# ML estimates for materials that may not exist (not simulated directly)

We ran ML-r2SCAN on Sr2Pd3CuSi2 [P3m1] and found that its longitudinal sound velocity v_L is 4.4 km s⁻¹. We ran ML-r2SCAN on Bi3Sn5O [P63/mcm, #193] and found that its avg. Im ε_inter for λ from 800 to 2500 nm is 68. When AsMnS2 [R-3m, #166] is calculated with ML-r2SCAN+rVV10, the lowest volume plasmon energy E_p is 20 eV. When Pt2Ba3 [P-4m2, #115] is calculated with ML-r2SCAN, the Fermi-level density of states is 0.42 per eV per atom. We ran ML-r2SCAN+rVV10 on Fm-3m CaO(100) on P63/mmc BaAgP(0001) and found that its interface dipole (ID) is -0.1 eV. We ran ML-r2SCAN on AlCrW2 [P42/mmc, #131] and found that its E_form (SOC) is 0.0 eV/atom. We ran ML-r2SCAN on NaInO2 [R-3m] and found that its E_coh is 4.2 eV/atom. We ran ML-r2SCAN+rVV10 and r2SCAN on sodium selenoantimonate (Na3SbSe4) [I-43m, #217] and found that its longitudinal e_max is 0.9 C/m².